A fitted model's guesses for real and hypothetical materials (not simulated directly)

## PF3 (phosphorus(III) fluoride) [P-1, No. 2], (010)-oriented surface
ML-r2SCAN+rVV10 results
ionization potential: 7.71 eV

## TiNb2O7 (titanium niobate) [P1, No. 1], (110)-oriented surface
ML-r2SCAN results
ionization potential: 7.20 eV

## Tb3In5Se12 [P21/m], (100) surface
ML-r2SCAN results
remark: 4f levels left out
ionization potential: 5.88 eV

## Zn4MoWO10 [R-3c, No. 167], (12-32)-oriented surface
ML-r2SCAN+rVV10 results
ionization potential: 7.08 eV

## CsYS2 [R-3m, No. 166], (0001)-oriented surface
ML-r2SCAN+rVV10 results
ionization potential: 1.87 eV

## MgGd2O4 [P-3m1, No. 164], (0001)-oriented surface
ML-r2SCAN+rVV10 results
ionization potential: 6.07 eV

## BiAl(LuO3)2 [R-3, No. 148], (10-11)-oriented surface
ML-r2SCAN results
ionization potential: 5.12 eV

## LaAu3(NO2)4(NO3)16 [P-1, No. 2], (10-2)-oriented surface
ML-r2SCAN+rVV10 results
ionization potential: 8.00 eV

## Nd2O2(SO4) [C2/c], (100) surface
ML-r2SCAN+rVV10 results
remark: 4f levels left out
ionization potential: 5.98 eV

## FeV(BO3)2 [C2, No. 5], (100)-oriented surface
ML-r2SCAN+U+rVV10 results
ionization potential: 5.93 eV

## TiMnCoGe [F-43m, No. 216], (211)-oriented surface
ML-r2SCAN results
ionization potential: 3.93 eV

## ZnTi2O4 [Ccc2, No. 37], (110)-oriented surface
ML-r2SCAN+rVV10 results
ionization potential: 3.63 eV

## MgBe3Fe2Si4S13 [Pmn21, No. 31], (010)-oriented surface
ML-r2SCAN+rVV10 results
ionization potential: 5.23 eV

## Cr3H3TiCO6 [P3m1, No. 156], (11-20)-oriented surface
ML-r2SCAN+U+rVV10 results
ionization potential: 5.08 eV

## Ca5Sn3Ge2B10S30 [R-3, No. 148], (21-34)-oriented surface
ML-r2SCAN results
ionization potential: 5.69 eV

## Mg3La2SnO8 [P2/m, No. 10], (001)-oriented surface
ML-r2SCAN results
ionization potential: 5.76 eV

## RaAsO3 [Fm-3m, No. 225], (110)-oriented surface
ML-r2SCAN results
ionization potential: 5.05 eV

## Sc2O3 [Ima2], (101) surface
ML-r2SCAN results
ionization potential: 6.30 eV

## BaLaCuO4 [I4mm, No. 107], (100)-oriented surface
ML-r2SCAN results
ionization potential: 4.47 eV

## K2Ni2Si2O7 [C2/m, No. 12], (11-2)-oriented surface
ML-r2SCAN+rVV10 results
ionization potential: 4.70 eV

## Li3VO4 (trilithium vanadate) [Imma, No. 74], (101)-oriented surface
ML-r2SCAN results
ionization potential: 6.02 eV

## BiSnS2Br [Pnma, No. 62], (001)-oriented surface
ML-r2SCAN+rVV10 results
ionization potential: 5.88 eV

## LiTlPaS3 [Cmcm, No. 63], (010)-oriented surface
ML-r2SCAN results
ionization potential: 3.36 eV

## Ba3Bi2MgO9 [P63/mmc, No. 194], (11-20)-oriented surface
ML-r2SCAN+rVV10 results
ionization potential: 6.24 eV

## Ga9Sb7Te3 [Cm, No. 8], (010)-oriented surface
ML-r2SCAN+rVV10 results
ionization potential: 4.84 eV

## CdZnS4 [P21/c], (010) surface
ML-r2SCAN results
ionization potential: 5.42 eV

## Ni6Zr2O9 [C2/m, No. 12], (310)-oriented surface
ML-r2SCAN results
ionization potential: 3.67 eV

## Ca2SbPO7 [Cm], (11-1) surface
ML-r2SCAN results
ionization potential: 6.18 eV

## SrSnSiO5 [C2/c, No. 15], (100)-oriented surface
ML-r2SCAN results
ionization potential: 6.42 eV

## Rb3Ca2SbO6 [P-1, No. 2], (112)-oriented surface
ML-r2SCAN results
ionization potential: 3.35 eV

## Cu2ZrS3 [C2/m, No. 12], (112)-oriented surface
ML-r2SCAN results
ionization potential: 5.34 eV

## PbGeC2 [I-42d, No. 122], (100)-oriented surface
ML-r2SCAN results
ionization potential: 4.72 eV